Provenance: each value below was estimated by a machine-learned model emulating the named method, and none was calculated or measured. Some random noise has been added.

With the estimated r2SCAN functional, the work of separation (relaxed, with the impurity staying on whichever surface gives the lower energy) for an overlayer of Ag(111) on HfO2(001) (baddeleyite structure) with F at 5.1 atoms per nm² at the buried interface (remark: not checked against measurements) works out to 1.3 J/m2.
System: the Ni interstitial sitting between the Y2Au film and the Si(001) surface (remark: an idealized interface); functional: estimated r2SCAN; segregation energy (minimum dopant energy over interface sites minus its energy within the semiconductor): -1.5 eV.
Modelling the Ag(111)/Zr-ended aluminium diboride-type ZrB2(0001) interface with H impurities at 1.2e15 cm⁻² (remark: not checked against measurements) with estimated r2SCAN, one finds that the relaxed interfacial work of separation is 0.93 J/m2.
Applied to P on the O sublattice and the As_O substitutional defect on neighbouring sites in SnO, estimated HSE06 gives the pair binding strength (energy by which the neutral pair lies below its separate neutral constituents) as 0.6 eV.
For the Nb(110)/TiAl-ended antiperovskite-type Ti3AlC(111) stack with 8.3 B atoms per square nanometre between the layers (remark: this method has passed no lab check, and failed one on pairs that react), we find the estimated r2SCAN+rVV10 separation energy per unit area (after relaxation, impurity kept on the side that minimizes the energy) to be about 5.02 J/m².
Density functional theory with estimated r2SCAN+rVV10 puts the work of adhesion (energy per area to part the interface into relaxed surfaces, leaving the impurity where the energy is lower) for Be(0001) on MoB2(10-14) (rhombohedral MoB2 structure) with an amount of S equivalent to 0.56 ML trapped beneath the film (remark: this method has passed no lab check, and failed one on pairs that react) at 2.07 J/m2.
The binding energy (neutral pair relative to its separate neutral parts, positive if bound) for Si substituting for B adjacent to one O atom in an interstitial position in cubic BN, according to estimated HSE06, is 3.18 eV.
The interface segregation energy (lowest-energy interface site minus semiconductor bulk site) for interstitial F at an interface site in the NiSi2/SiGe(110) stack (remark: an idealized interface), according to estimated r2SCAN, is -0.3 eV.
The table lists the estimated HSE06 neutral complex binding energy for a complex of O substituting for Si and the Bi-on-Si substitution at nearest-neighbour separation in SiGe as 0.7 eV.
For a substitutional N atom at the Si(110) face beneath a layer of Re (remark: an idealized interface), the interfacial segregation energy at the estimated r2SCAN level of theory is about -2.64 eV.
For reference, the estimated HSE06 pairing energy (isolated neutral defects minus neutral pair, positive if bound) for a complex of Nb on the La sublattice and the Nb-on-La substitution at nearest-neighbour separation in La2O3 (P-3m1) is about -0.2 eV.
We report the estimated HSE06 neutral complex binding energy for one Sc atom in an interstitial position as a nearest neighbour of Cd substituting for Si in SiGe, ordered as zinc blende (the real alloy is random) as 2.5 eV.
